Predictions of a model fitted to DFT for possibly hypothetical materials (not first-principles results):

Compound & Symmetry & Method & Predicted bandgap [eV] \\
\hline
TaGaGd$_2$O$_6$ & Pmc2$_1$ & ML-DD-RSH-CAM with spin-orbit coupling & 3.14 \\
HgTiI$_3$ & P$\bar{6}$c2 & ML-HSE06 hybrid DFT & 1.14 \\
MgCdZn2P4 & P21 & ML-HSE06+D3 & 1.46 \\
Co$_2$Al$_2$Te$_5$ & P6$_3$/mmc & ML-HSE06 hybrid DFT & 0.57 \\
K$_2$SnCl$_4$F$_2$ & C2/m & ML-HSE06 hybrid DFT & 4.76 \\
SbV$_3$O$_6$ & Pc & ML-HSE06 hybrid DFT & 1.33 \\
BRuF6 & R-3 & ML-HSE06 hybrid DFT & 2.70 \\
CdMg(NH$_2$)F$_3$ & Pmn2$_1$ & ML-HSE06 hybrid DFT & 4.47 \\
W$_2$Be$_2$SiC$_4$ & R$\bar{3}$m & ML-HSE06 hybrid DFT & 0.00 \\
LiBrO3 & R-3c & ML-DD-RSH-CAM & 7.89 \\
AgTeS2 & Pmn21 & ML-HSE06 hybrid DFT & 0.00 \\
Li$_2$CaTiO$_4$ & Pmn2$_1$ & ML-GW (G0W0 from r2SCAN) & 7.52 \\